Estimates, from a fitted model

# ML-estimated band gap [eV]; ML-estimated compression modulus [gigapascals]; ML-estimated Hill shear modulus [GPa]; ML-estimated ΔH_f [eV/atom]; ML-estimated volume per atom [Å³]
K2Li0.05Na0.95InAs2: 1.0 25.2 14.6 -0.59 29
Sn0.1Ge0.9O: 2.5 44.4 28.8 -1.4 15.9
Pnma Co2SiSe4: 1.0 64 32.2 -0.47 19.5
MgPdTi2O6: 2.1 167 80 -2.7 10.7
Cs2FeGe3Se8: 1.8 20.2 10.3 -0.69 30
LaGa0.8Fe0.2O3: 2.7 174 75 -3.0 12.1
Cu2PtSnSe4: 0.9 65 23.3 -0.35 23
Co2Mo0.97Te0.03SeO7: 2.8 58 29.0 -1.4 13.0
Ba2Nd2O5: 4.5 97 44.6 -3.3 18.3
Gd0.1Sm1.9MnNiO6: 1.6 175 76 -2.8 11.3
Te4(F2S)3: 2.4 18.2 8.6 -1.1 21
Cu0.2525Na0.0445Ag0.736In1.011Te1.956: 1.0 36.8 14.7 -0.31 32
R-3m KInSn2Te6: 1.0 19.1 9.5 -0.44 36
BaSn6S10: 1.4 34.8 20.2 -0.74 24
Zn2.1Sr0.9SSe2: 2.8 53 27.0 -1.3 24
AgGa0.1In0.9S2: 2.0 54 16.4 -0.54 24